Surrogate-model predictions

When substitutional La on the C sublattice diffusing with a C vacancy, q = -1 in SiC [P63mc] (4H) is calculated with surrogate r2SCAN, the hopping barrier for long-range diffusion is 4.74 eV.